Surrogate-model predictions

* R3m BaTiO3(11-20) on R-3m Sr2NI(0001): estimated r2SCAN+rVV10 interfacial work of separation 0.27 J/m^2
* Ba$_{2}$SnO$_{4}$ (001) (I4/mmm) with an In (101) (I4/mmm) overlayer: estimated r2SCAN+rVV10 (remark: this method failed a lab check: work of separation) interfacial work of separation 0.76 J/m^2
* I-42m Cu2ZnGeSe4(001) on P4/nmm PbClF(001): estimated r2SCAN+rVV10 interfacial work of separation 0.42 J/m^2
* Al (110) (Fm$\bar{3}$m) with a CuAl$_{2}$ (110) (I4/mcm) overlayer: estimated r2SCAN+rVV10 interfacial work of separation 1.88 J/m^2
* Pm-3m YbIn(110) on Cmc21 Si2N2O(110): estimated r2SCAN+rVV10 (remark: this method failed a lab check: work of separation) interfacial work of separation 2.26 J/m^2
* AgLaOS (102) (P4/nmm) with a BaTiO$_{3}$ (100) (P4mm) overlayer: estimated r2SCAN+rVV10 interfacial work of separation 1.58 J/m^2
* ThNi$_{2}$ (0001) (P6/mmm) with a Nd (0001) (P6$_{3}$/mmc) overlayer: estimated r2SCAN+rVV10 interfacial work of separation 3.19 J/m^2
* Bi$_{2}$MgO$_{6}$ (110) (P4$_{2}$/mnm) with a Si (111) (Fd$\bar{3}$m) overlayer: estimated r2SCAN+rVV10 interfacial work of separation 5.5 J/m^2
* I4/mmm TiAl3(001) on Ima2 Ba2In2O5(100): estimated r2SCAN+rVV10 (remark: this method failed a lab check: work of separation) interfacial work of separation 3.35 J/m^2
* R-3m PdCoO2(0001) on P-3m1 Sc2C(10-10): estimated r2SCAN+rVV10 interfacial work of separation 4.85 J/m^2
* ScPdSb (110) (F$\bar{4}$3m) with a Pt$_{3}$Si (10$\bar{1}$) (C2/m) overlayer: estimated r2SCAN+rVV10 (remark: this method failed a lab check: work of separation) interfacial work of separation 2.59 J/m^2
* InSe (0001) (P6$_{3}$/mmc) with a Pt$_{2}$B (0001) (P6$_{3}$/mmc) overlayer: estimated r2SCAN+rVV10 (remark: this method failed a lab check: work of separation) interfacial work of separation 1.04 J/m^2
* InSb (110) (F$\bar{4}$3m) with a NbGa$_{3}$ (101) (I4/mmm) overlayer: estimated r2SCAN+rVV10 (remark: this method failed a lab check: work of separation) interfacial work of separation 1.42 J/m^2
* P63/mmc Os(0001) on P-3m1 Ge2As2Te5(0001): estimated r2SCAN+rVV10 (remark: this method failed a lab check: work of separation) interfacial work of separation 1.88 J/m^2
* AgInSe$_{2}$ (101) (I$\bar{4}$2d) with a Sr (10$\bar{1}$0) (P6$_{3}$/mmc) overlayer: estimated r2SCAN+rVV10 (remark: this method failed a lab check: work of separation) interfacial work of separation 1.86 J/m^2
* Be(0001) on N-ended Ta2N(11−21) (ε-Fe2N structure): estimated r2SCAN+rVV10 (remark: this method has passed no lab check, and failed one on pairs that react) interfacial work of separation 2.68 J/m^2